Rough figures, taken from calculations and perturbed at random

## ferroelectric orthorhombic HfO2, N on O's site next to Ta on Hf's site
approximate HSE06 results
transition level for +1/0 relative to the VBM: 1.12 eV

## bixbyite Sc2O3, nearest-neighbor pair of the Sc vacancy and Mg replacing a Sc atom
approximate HSE06 results
thermodynamic 0/-1 level above the valence band: 1.54 eV

## wurtzite BeO, Li_Be-V_Be complex
approximate HSE06 results
remark: Li_Be–v_Be can rearrange into a lower defect
fixed-charge binding energy (q = -1): 0.54 eV

## ZnSe, Be(Zn) diffusing via V(Zn) in charge state -2, zinc-blende
approximate r2SCAN results
long-range migration barrier (in all three dimensions): 1.38 eV

## silicon, Au_Si-B_Si complex
approximate HSE06 results
-1/-2 transition level relative to the CBM (downward): -0.01 eV

## zinc-blende InP, substitutional Se on the P site with one Zn atom in place of a host In atom as its nearest neighbour
approximate HSE06 results
complex binding energy with E_F at the valence band's top: 0.34 eV

## wurtzite AlN, calcium atom occupying an aluminum site paired with a nitrogen vacancy
approximate HSE06 results
remark: at or just beyond a band edge in HSE06
-2/-3 charge-state transition energy above the VBM: 6.08 eV

## hexagonal GaN, single P atom replacing N immediately neighbouring substitutional P on the N site
approximate HSE06 results
complex binding energy for total charge 0: 0.04 eV

## SiC, interstitial Ca atom in the +2 charge state, 3C
approximate HSE06 results
migration barrier (in all three dimensions): 1.45 eV

## Y3Al5O12 [Ia-3d], P migration by the interstitial mechanism, garnet, charge -1
approximate r2SCAN results
remark: In r2SCAN a form with the displaced host atom further from the guest, or the host further rearranged, lies up to 0.3 eV below the lowest compact form
migration barrier (in all three dimensions): 0.18 eV

## tetragonal rutile SnO2, Sb atom occupying a Sn site beside an Al_Sn substitution
approximate HSE06 results
energy lowering upon pairing, Al_Sn(0) + Sb_Sn(+1) → Al_Sn–Sb_Sn(+1): 0.39 eV

## monoclinic ZrO2 [P21/c], vacancy on the O site beside Ti substituting for Zr
approximate HSE06 results
0/-1 level, VBM-referenced: 4.31 eV

## β-Ga2O3, Si(Ga) diffusing via V(Ga) [-2]
approximate HSE06 results
remark: r2SCAN's barrier changed by +0.40 eV from the smaller supercell to the larger, so it may not be converged in the cell's size
migration energy (within the (1 0 0) plane): 2.78 eV

## Si2N2O [Cmc21], O at a site normally held by N with one H atom in an interstitial position as its nearest neighbour
approximate HSE06 results
remark: O_N–H_i(+2) is lower with its parts further apart
binding energy (positive if they attract) (Fermi level at the valence band's top): -0.92 eV

## hafnon, HfSiO4, nearest-neighbour configuration of the H interstitial and N at a site normally held by O
approximate HSE06 results
Fermi-level-dependent binding energy at mid-gap: 1.84 eV

## α-Al2O3, single C atom replacing Al paired with C on the O sublattice at nearest-neighbour distance
approximate HSE06 results
remark: a level of C_Al–C_O may be missing
transition level below conduction band (-1/-3): 2.39 eV